- HfIr4Al3 in P4/mmm, (101) surface plane: ML-r²SCAN surface energy 2.4 J/m²
- CuZn(110)/BaO(001) (rock salt type) interface: ML-r²SCAN+rVV10 with HSE06 band edges n-type Schottky barrier height 1.6 eV